Crystal, Symmetry, Functional, Remark, Result
triclinic C13H19BO3, "P-1, No. 2", ML-r2SCAN, -, r2SCAN electronic dielectric constant 2.62
amorphous ZrSiLaOx (Zr:Si:La = 46:44:10), -, ML-r2SCAN+rVV10, a learned potential made the glass, ΔE_f -3.36 eV/atom